This document contains no calculations or measurements, only machine-learned estimates of what each named method would give. Some random noise has been added.

The ML-DFT-HSE06 prediction for the complex binding energy for neutral pair from neutral constituents (positive if bound) of a pair made of vanadium in an interstitial position and Hf in an interstitial position in tetragonal O4 Si1 Zr1 (I4<sub>1</sub>/amd, No. 141) is about 0.3 eV.
Within ML-DFT-HSE06, the binding energy (positive if they attract) (between neutral defects) for the Au-Ti pair (Au(i)–Ti(i)) in cubic BAs (F-43m) comes to 1.5 eV.
As for the P<sub>Ce</sub>–Al<sub>i</sub> pair in ceria (ceric oxide) (Fm-3m), the binding energy E<sub>b</sub> (neutral defects, energy released on pairing) with ML-DFT-HSE06 comes out at 3.5 eV.
The neutral complex binding energy for Si at a site normally held by Se and an added Al atom on top of the layer in adjacent positions in the WSe$_2$ monolayer lattice, according to ML-DFT-HSE06, is about 2.12 eV.
[ML-DFT-HSE06] The binding energy for neutral defects (> 0 is attractive) for the complex formed by an interstitial S atom and a substitutional Mg dopant in cubic diamond (carbon) is 6.6 eV.
Note on the tellurium–carbon complex (TeSb–CSb) in zinc-blende GaSb: E_b for neutral defects (energy cost of separating the pair) with ML-DFT-HSE06 is 0.78 eV.
The binding energy (positive if they attract) (between neutral defects) for P$_{\mathrm{O}}$-P$_{\mathrm{O}}$ in hafnium oxide (#29), according to ML-DFT-HSE06, is about 1.25 eV.
Result for Bi on Zn's site next to interstitial Li in zinc-blende ZnS (F-43m), ML-DFT-HSE06 level, complex binding energy for neutral defects (> 0 is attractive): 0.4 eV.
[ML-DFT-HSE06] The binding energy (neutral pair from neutral constituents, positive if bound) for a vacancy of F next to interstitial B in CaF2 (Fm-3m) is 2.5 eV.
For reference, the ML-DFT-HSE06 binding energy E_b for neutral defects (positive = bound) for an yttrium–oxygen defect pair (YGa–OAs) in gallium arsenide (GaAs) is 1.7 eV.
ML-DFT-HSE06 complex binding energy (neutral defects, energy released on pairing) for As on S's site next to interstitial Co in 2H-WS2 (P63/mmc): 1.69 eV.
With the ML-DFT-HSE06 functional, the binding energy of the complex (neutral pair from neutral constituents, positive means attraction) for the (S_O + Re_Be) complex in wurtzite beryllium oxide (P63mc) works out to 0.56 eV.
The predicted pairing energy for neutral defects (isolated defects minus complex) for a Ge_Zr-V_O pair in baddeleyite (ZrO₂), using ML-DFT-HSE06, is 0.2 eV.
For F on Se's site next to Si on Se's site in zinc-blende ZnSe (F-43m), the E$_{bind}$ (isolated defects minus complex) for neutral pair from neutral constituents expected from ML-DFT-HSE06 is 1.8 eV.
ML-DFT-HSE06 puts the binding energy for neutral pair from neutral constituents (energy cost of separating the pair) for the H-Ta pair (H(i)–Ta(Ga)) in zinc blende GaSb (No. 216) at 2.0 eV.
We consider the C interstitial next to Be incorporated on the Mg sublattice (C_i–Be_Mg) in rock-salt MgO, for which the ML-DFT-HSE06 pair binding energy for neutral pair from neutral constituents (energy released on pairing) is 1.8 eV.
The pairing energy (neutral pair from neutral constituents, isolated defects minus complex) that ML-DFT-HSE06 assigns to sulfur on the oxygen site adjacent to rhenium on the titanium site (SO–ReTi) in anatase TiO₂ is 1.3 eV.
